Approximate values from a learned model for real and hypothetical materials (not calculations):

formula & space group & case & method & remark & result \\
\hline
melt-quenched amorphous (SiO2)0.612(Al2O3)0.176(ZnO)0.212 & - & - & ML-r2SCAN+rVV10 & a learned potential made the glass & gravimetric density 2.87 g/cm³ \\
Na2LiBiO3 & P21/m & (100) surface & ML-r²SCAN & - & surface formation energy 0.27 J/m^2 \\
CrNbO4 & I41md & - & ML-r2SCAN+U and HSE06 & - & ε∞ 5.44 \\
Zr4Nb2CuN (zirconium niobium copper nitride) & C2 & (11-1) facet & ML-RPBE & - & ΔE_H (RPBE) -1.01 eV \\
P4mm PbTiO3(100) on P-1 HfZrO4(001) [baddeleyite (001)], fit 2 & - & - & ML-r2SCAN+rVV10 with HSE06 band edges & - & hole barrier from PbTiO3 into HfZrO4 1.30 eV \\
Sc3HfAl4 & Pmma & - & ML-r²SCAN & - & modulus of rigidity (G) 53 GPa \\
Fm-3m NiSi2(111) on Fm-3m Au(111), fit 3 & - & - & ML-r2SCAN+rVV10 & this method failed a lab check & work of separation per unit area 2.18 J/m^2 \\
La2Rh3Pt intermetallic & R-3m & - & ML-r²SCAN & - & ΔHf -0.87 eV/atom \\
NbP12Ru9Rh3 & R3m & (11-20) surface & ML-r²SCAN & - & ΔE_NH3* (r2SCAN) -1.35 eV \\
Au3In7 & Im-3m & neutral Au vacancy, Au-rich & ML-r²SCAN & - & formation energy E_f 0.96 eV \\
Cu2Be4O5 (copper beryllium oxide) & C2 & - & ML-r2SCAN+U & - & modulus of rigidity (G) 94 GPa \\
melt-quenched amorphous (SiO2)0.925(Sc2O3)0.075 & - & - & ML-r2SCAN+rVV10 & a learned potential made the glass & modulus of elasticity 66 GPa \\